Surrogate-model predictions

With ML-predicted r²SCAN+rVV10, we obtain for hexagonal YGa2(0001) on top of hexagonal Ti2AlC(0001) a work of separation of 3.7 J/m².

With ML-predicted r²SCAN+rVV10, we obtain for monoclinic Nb2O5(100) on top of rhombohedral KTbS2(10-14) a work of separation of 0.6 J/m².

Calculations on cubic Laves phase ScNi2(111) on top of cubic Co2MnGa(100) with ML-predicted r²SCAN+rVV10 yield a work of separation of 4.4 J/m².

Calculations on cubic Nb3Pt(110) on top of monoclinic InTaO4(110) with ML-predicted r²SCAN+rVV10 (remark: this method failed a lab check: work of separation) yield a work of separation of 3.2 J/m².

Calculations on CaFe2O4-type SrIn2O4(101) on top of trigonal MgBr2(0001) with ML-predicted r²SCAN+rVV10 yield a work of separation of 0.2 J/m².

Calculations on Al(001) on TaN-ended Ta2N(10−11) (ε-Fe2N structure) with ML-predicted r²SCAN+rVV10 (remark: this method has passed no lab check, and failed one on pairs that react) yield a work of separation of 2.4 J/m².

With ML-predicted r²SCAN+rVV10, we obtain for hexagonal VB2(10-12) on top of orthorhombic Ba3P4(010) (remark: this method failed a lab check: work of separation) a work of separation of 2 J/m².

Calculations on Fm-3m Ag(111) on P63/mmc Co(0001) with ML-predicted r²SCAN+rVV10 yield a work of separation of 2.6 J/m².

Calculations on fluorite-type DyH2(111) on top of TiO2(110) (P42/mnm) with ML-predicted r²SCAN+rVV10 (remark: this method failed a lab check: work of separation) yield a work of separation of 2.2 J/m².

With ML-predicted r²SCAN+rVV10, we obtain for Im-3m W(110) on P21/c Sr2B2O5(101) (remark: this method failed a lab check: work of separation) a work of separation of 0.4 J/m².

Calculations on pyrochlore Bi2Ru2O7(111) on top of fcc Pt(111) with ML-predicted r²SCAN+rVV10 yield a work of separation of 2.1 J/m².

Calculations on orthorhombic NbB(010) on top of defect chalcopyrite ZnAl2Te4(100) with ML-predicted r²SCAN+rVV10 (remark: this method failed a lab check: work of separation) yield a work of separation of 1.7 J/m².

Calculations on orthorhombic Ag3Sn(100) on top of orthorhombic RuGa2(111) with ML-predicted r²SCAN+rVV10 (remark: this method failed a lab check: work of separation) yield a work of separation of 1.8 J/m².

Calculations on fcc Au(110) on top of monoclinic As2S3(010) with ML-predicted r²SCAN+rVV10 (remark: this method failed a lab check: work of separation) yield a work of separation of 0.7 J/m².

Calculations on trigonal SrZn2P2(10-11) on top of orthorhombic In4Se3(100) with ML-predicted r²SCAN+rVV10 yield a work of separation of 0.8 J/m².

With ML-predicted r²SCAN+rVV10, we obtain for Pm-3m NiAl(111) on Im-3m Ta(110) a work of separation of 4.3 J/m².

Calculations on CrB-type NiB(110) on top of trigonal NiTe2(0001) with ML-predicted r²SCAN+rVV10 yield a work of separation of 1.7 J/m².

Calculations on cubic CoSi2(110) on top of trigonal Co2AlSi2(11-20) with ML-predicted r²SCAN+rVV10 yield a work of separation of 4.1 J/m².

Calculations on orthorhombic CoB(210) on top of monoclinic Gd3BiO3(100) with ML-predicted r²SCAN+rVV10 (remark: this method failed a lab check: work of separation) yield a work of separation of 1.8 J/m².

Calculations on Im-3m W(100) on P212121 BaGeO3(001) with ML-predicted r²SCAN+rVV10 (remark: this method failed a lab check: work of separation) yield a work of separation of 1.2 J/m².

With ML-predicted r²SCAN+rVV10, we obtain for Pm-3m HfRu(100) on Fd-3m YNi2(100) a work of separation of 3.9 J/m².

With ML-predicted r²SCAN+rVV10, we obtain for fcc Pd(111) on top of cubic Mg2Sn(110) (remark: this method failed a lab check: work of separation) a work of separation of 3 J/m².

Calculations on R-3m LiCoO2(10-14) on Fm-3m NaCl(100) with ML-predicted r²SCAN+rVV10 yield a work of separation of 0.4 J/m².

With ML-predicted r²SCAN+rVV10, we obtain for cubic NbN(100) on top of orthorhombic TiSi(001) a work of separation of 2.4 J/m².